Estimates from a network trained on simulations for real and hypothetical materials (not calculations):

crystalline V3Zr on amorphous ZrO2 with 2 O/nm² between them
functional: ML-r²SCAN
remark: a learned potential made the glass
unrelaxed interfacial separation energy per unit area: 4.1 J m-2